Machine-learning estimates, not calculations

platinum(111)/barium bromide (101) interface by ML-predicted r²SCAN+rVV10 (remark: this method failed a lab check: work of separation) => work of separation 0.64 J/m2